# ML estimates for possibly hypothetical materials

Calculations on BaCuInS3 [Cm, No. 8] with ML-hybrid DFT (HSE06) yield an estimated energy gap of 1.66 eV. With ML-r²SCAN+rVV10 with HSE06 band edges, we obtain for the NbN(100) (Fm-3m)/4H SiC(10-10) contact (remark: this method failed a lab check) a φBn of 1.79 eV. With ML-DFT (r2SCAN), we obtain for NaAlTe2 [Pmc21] an ion-clamped dielectric constant of 5.32. Calculations on AlPdNi [P4/nmm, No. 129] with ML-DFT (r2SCAN) yield an estimated energy gap of 0.00 eV.